# Neural-network predictions for real and hypothetical materials (not simulated directly)

According to ML-HSE06, a C atom occupying an O lattice site in Mo₃O₁₂Y₂ (Pba2, #32) (remark: further charges may be stable) has an E(0/−) - E_VBM of 3.8 eV.
At the ML-r²SCAN with HSE06 band edges level, a Cl atom occupying a Se lattice site in GeIrSe (P2₁, #4) (remark: further charges may be stable) shows an E(0/−) - E_VBM of 0.8 eV.
According to ML-HSE06, a P atom occupying an As lattice site in As₂CdS₂SnSr₂ (Fmm2, #42) (remark: further charges may be stable) has an E(0/−) - E_VBM of 1.7 eV.
At the ML-r²SCAN with HSE06 band edges level, the O vacancy in MoO₈TiY₂ (I4̄, #82) (remark: further charges may be stable) shows an E(0/−) - E_VBM of 3.9 eV.
According to ML-r²SCAN with HSE06 band edges, Ca on Ba's site in BaZnTa2O7 (P-1) (remark: further charges may be stable) has an E(0/−) - E_VBM of 4.6 eV.
According to ML-r²SCAN with HSE06 band edges, a Cr atom occupying a Si lattice site in CdCu₂S₃SeSi (Cm, #8) (remark: further charges may be stable) has an E(0/−) - E_VBM of 1.3 eV.
According to ML-HSE06, B on the Ga site in B₁₅GaSe₁₆ (Cm, #8) (remark: further charges may be stable) has an E(0/−) - E_VBM of 1.9 eV.
At the ML-r²SCAN with HSE06 band edges level, a Co atom occupying a Zn lattice site in Cu₂S₄SiZn (I4̄2m, #121) (remark: further charges may be stable) shows an E(0/−) - E_VBM of 1.9 eV.
At the ML-DD-RSH-CAM level, the O vacancy in O₈Sr₃V₂ (R3̄, #148) (remark: further charges may be stable) shows an E(0/−) - E_VBM of 6.1 eV.
According to ML-r²SCAN with HSE06 band edges, a Zn atom occupying a La lattice site in I₃LaO₉ (P2₁/c, #14) (remark: further charges may be stable) has an E(0/−) - E_VBM of 1.3 eV.
At the ML-r²SCAN with HSE06 band edges level, a Rh atom occupying a Zn lattice site in NaO₄PZn (P2₁/c, #14) (remark: further charges may be stable) shows an E(0/−) - E_VBM of 4.6 eV.
At the ML-r²SCAN with HSE06 band edges level, S vacancy in Ag2CdBe3Ga2S8 (P1) (remark: further charges may be stable) shows an E(0/−) - E_VBM of 2.7 eV.
At the ML-r²SCAN+rVV10 with HSE06 band edges level, interstitial Se in GeSe₂Sn (P4̄, #81) (remark: further charges may be stable) shows an E(0/−) - E_VBM of 0.6 eV.
At the ML-r²SCAN with HSE06 band edges level, interstitial F in Na2Li4Np3F24 (I4/mmm) (remark: further charges may be stable) shows an E(0/−) - E_VBM of 1.8 eV.
At the ML-DD-RSH-CAM level, Co on Cd's site in MgCdTe2 (I-42d) (remark: further charges may be stable) shows an E(0/−) - E_VBM of 2.4 eV.
At the ML-DD-RSH-CAM level, a Li atom occupying a Mg lattice site in GeMg₆O₈ (Fm3̄m, #225) (remark: further charges may be stable) shows an E(0/−) - E_VBM of 2.4 eV.
At the ML-HSE06 level, C on O's site in Ge2SiO6 (C2/c) (remark: further charges may be stable) shows an E(0/−) - E_VBM of 4.3 eV.
According to ML-HSE06, a N atom occupying a S lattice site in GaS (P6₃/mmc, #194) (remark: further charges may be stable) has an E(0/−) - E_VBM of 0.6 eV.
According to ML-r²SCAN with HSE06 band edges, N on P's site in BiCrBPTe6 (R3) (remark: further charges may be stable) has an E(0/−) - E_VBM of 0.5 eV.
At the ML-r²SCAN level, a Zn atom occupying a Ga lattice site in Ga₂O₃ (C2/m, #12) (remark: further charges may be stable) shows an E(0/−) - E_VBM of 1.3 eV.
According to ML-DD-RSH-CAM, a Br atom occupying a S lattice site in HfS₂ (P3̄m1, #164) (remark: further charges may be stable) has an E(0/−) - E_VBM of 2.4 eV.
At the ML-r²SCAN with HSE06 band edges level, F on S's site in Ag7PS6 (P213) (remark: further charges may be stable) shows an E(0/−) - E_VBM of 1.7 eV.
At the ML-r²SCAN with HSE06 band edges level, interstitial N in Ga₂InN₃ (P6₃mc, #186) (remark: further charges may be stable) shows an E(0/−) - E_VBM of 1.8 eV.
At the ML-r²SCAN+rVV10 with HSE06 band edges level, a Li atom occupying a Mg lattice site in MgSe (F4̄3m, #216) (remark: further charges may be stable) shows an E(0/−) - E_VBM of 1.2 eV.
At the ML-HSE06 level, In on Sn's site in BeZnSn2As4 (I-4) (remark: further charges may be stable) shows an E(0/−) - E_VBM of 0.0 eV.
At the ML-HSE06 level, Li on Cd's site in CdMg4Te4S (Imm2) (remark: further charges may be stable) shows an E(0/−) - E_VBM of 0.5 eV.
According to ML-HSE06, a Hf atom occupying a Sb lattice site in GeSb₂Te₄ (R3m, #160) (remark: further charges may be stable) has an E(0/−) - E_VBM of 0.4 eV.
According to ML-r²SCAN+rVV10 with HSE06 band edges, Cu on the Mg site in AgAl₃Cu₂Mg₃Te₉ (Cc, #9) (remark: further charges may be stable) has an E(0/−) - E_VBM of 0.3 eV.
At the ML-r²SCAN+rVV10 with HSE06 band edges level, an As atom occupying a Te lattice site in Cu₂MnTe₂ (P2/c, #13) (remark: further charges may be stable) shows an E(0/−) - E_VBM of 0.0 eV.
At the ML-r²SCAN with HSE06 band edges level, the Ag vacancy in Ag₂BGaS₄ (I4̄, #82) (remark: further charges may be stable) shows an E(0/−) - E_VBM of 0.1 eV.
According to ML-DD-RSH-CAM, Fr on the Ac site in Ac₂FrSbTe₂ (P3̄m1, #164) (remark: further charges may be stable) has an E(0/−) - E_VBM of 0.3 eV.
According to ML-HSE06, the H interstitial in AuBaLaS₃ (Cmcm, #63) (remark: further charges may be stable) has an E(0/−) - E_VBM of 1.7 eV.